Estimates from a network trained on simulations for real and hypothetical materials:

ordered Si<sub>0.5</sub>Ge<sub>0.5</sub> in R-3m, No. 166, (0001) facet
functional: ML-r2SCAN meta-GGA
surface energy σ: 1.4 J/m2

Mn<sub>2</sub>HgSe<sub>2</sub> in P3c1, No. 158, (11-20) facet
functional: ML-r²SCAN+rVV10
surface energy σ: 0.5 J/m2

NbGa<sub>6</sub>SiTc<sub>2</sub>Ge<sub>2</sub> in I4mm, No. 107, (001) facet
functional: ML-r²SCAN+rVV10
surface energy σ: 1.5 J/m2

Ba2Ca(O2)3 in C2/c, (021) surface
functional: ML-r2SCAN meta-GGA
surface energy σ: 0.5 J/m2

PbAl4O7 in C2/c, (110) surface
functional: ML-r²SCAN+D4
surface energy σ: 1.3 J/m2

PdBe in Pm-3m, No. 221, (210) facet
functional: ML-r2SCAN meta-GGA
surface energy σ: 2.0 J/m2

Sr2CaBN3 in P4/mmm, (110) surface
functional: ML-r2SCAN meta-GGA
surface energy σ: 0.6 J/m2

Zr<sub>5</sub>Ru<sub>3</sub> in P4/mmm, No. 123, (001) facet
functional: ML-r2SCAN meta-GGA
surface energy σ: 1.7 J/m2

Y<sub>5</sub>Sc<sub>15</sub>Ta<sub>8</sub>Ga<sub>12</sub> in P4/mmm, No. 123, (104) facet
functional: ML-r²SCAN+rVV10
surface energy σ: 1.7 J/m2

Gd2Ga2CoNi10 in P4mm, (112) surface
functional: ML-r2SCAN meta-GGA
surface energy σ: 1.9 J/m2

CoS<sub>2</sub>O<sub>6</sub>F<sub>2</sub> in P-3, No. 147, (111) facet
functional: ML-r²SCAN+U
surface energy σ: 0.2 J/m2

Hf3Mo2Zn in Cmmm, (010) surface
functional: ML-r2SCAN meta-GGA
surface energy σ: 2.0 J/m2

Ga<sub>7</sub>Si<sub>25</sub> in P1, No. 1, (10-1) facet
functional: ML-r2SCAN meta-GGA
surface energy σ: 1.2 J/m2

Cu<sub>2</sub>RhGe in Fmmm, No. 69, (010) facet
functional: ML-r2SCAN meta-GGA
surface energy σ: 1.3 J/m2

KAsO<sub>2</sub>(OH)<sub>2</sub> in P2<sub>1</sub>, No. 4, (10-1) facet
functional: ML-r²SCAN+rVV10
surface energy σ: 0.3 J/m2

PrTaCoSi<sub>2</sub> in I-4m2, No. 119, (103) facet
functional: ML-r2SCAN meta-GGA
surface energy σ: 1.7 J/m2